Surrogate-model predictions (not simulated directly).

- Sr₄FeZn in C2/m: ML-DFT-r2SCAN elastic constant (C66) 10.4 GPa